Surrogate-model predictions

Task: estimate the estimated HSE06 result for Ag on Ge's site next to a vacancy of Si in zinc-blende SiGe (space group F-43m) (an ordered alloy) (remark: shallow levels aren't counted).
Answer: (1+/0) donor level above the valence band 0.02 eV

Q: What does ML-predicted HSE06 give for a defect pair of an Al substitutional on Si and a Zr substitutional on Si (AlSi–ZrSi) in beta-Si3N4 (space group P63/m)?
A: The pairing energy (Al_Si^{×} + Zr_Si^{×} ⇌ (Al_Si-Zr_Si)^{×}, positive = bound) is 0.07 eV.

Q: What does ML-predicted HSE06 give for a defect pair of a Zr substitutional on In and the Fe interstitial (Zr_In–Fe_i) in c-In2O3?
A: The pairing energy (Zr_In^{•} + Fe_i^{×} ⇌ (Zr_In-Fe_i)^{•}, positive = bound) is 0.02 eV.

Task: estimate the estimated r2SCAN result for Zn diffusing interstitially in tetragonal ZrO2 (q = +2).
Answer: migration barrier 1.08 eV

Task: estimate the estimated HSE06 result for a defect pair of a Br substitutional on O and a Ga substitutional on Si (BrO–GaSi) in alpha-quartz SiO2 (space group P3221).
Answer: pairing energy (Br_O′ + Ga_Si′ ⇌ (Br_O-Ga_Si)′′, positive = bound) -0.16 eV

Q: What does estimated HSE06 give for a defect pair of a Cl substitutional on As and the Cu interstitial (Cl_As–Cu_i) in GaAs (remark: shallow levels aren't counted)?
A: The (1+/1-) transition level below the conduction band is 0.07 eV.

Task: estimate the surrogate HSE06 result for a defect pair of a substitutional Ag dopant and a substitutional In dopant (AgSi–InSi) in Si.
Answer: pairing energy (Ag_Si^{×} + In_Si′ ⇌ (Ag_Si-In_Si)′, positive = bound) 0.87 eV

Q: What does estimated HSE06 give for a defect pair of a C substitutional on O and a Zr substitutional on Y (CO–ZrY) in cubic Y2O3 (remark: shallow levels aren't counted)?
A: The (5+/3+) transition level above the valence band is 2.38 eV.

Task: estimate the ML-estimated r2SCAN result for Ti diffusing interstitially in InP (q = +3).
Answer: migration barrier 1.6 eV

Q: What does surrogate HSE06 give for a defect pair of a Mg substitutional on Ti and a Nb substitutional on Ti (MgTi–NbTi) in rutile TiO2 (space group P42/mnm)?
A: The pairing energy (Mg_Ti^{×} + Nb_Ti^{•} ⇌ (Mg_Ti-Nb_Ti)^{•}, positive = bound) is 0.14 eV.

Task: estimate the ML-HSE06 result for a defect pair of a F substitutional on O and the Fe interstitial (F_O–Fe_i) in wurtzite BeO (space group P63mc).
Answer: pairing energy (F_O^{×} + Fe_i^{×} ⇌ (F_O-Fe_i)^{×}, positive = bound) 1.81 eV

Q: What does ML-predicted HSE06 give for a defect pair of a Be substitutional on Zn and a Na substitutional on Zn (BeZn–NaZn) in ZnSe?
A: The pairing energy (Be_Zn^{×} + Na_Zn′ + h⁺ ⇌ (Be_Zn-Na_Zn)^{×}, positive = bound) is 0.17 eV.

Q: What does ML-HSE06 give for interstitial K next to interstitial Na in BN (space group F-43m)?
A: The pairing energy (Fermi energy at the conduction band edge, positive = bound) is 0.97 eV.

Task: estimate the ML-estimated HSE06 result for diffusion of the Sn_C-v_C complex in 3C-SiC (q = -2).
Answer: migration barrier 5.39 eV

Task: estimate the surrogate HSE06 result for Al on Cu's site next to Ga on Cu's site in Cu2O (space group Pn-3m).
Answer: pairing energy (Al_Cu^{×} + Ga_Cu^{×} ⇌ (Al_Cu-Ga_Cu)^{×}, positive = bound) 0.06 eV

Q: What does ML-predicted HSE06 give for a defect pair of an Y substitutional on In and the F interstitial (Y_In–F_i) in CuAu-I ordered In0.5Ga0.5As (space group P-4m2) (alloy with ordered site occupancy) (remark: shallow levels aren't counted)?
A: The (1+/1-) transition level above the valence band is 0.1 eV.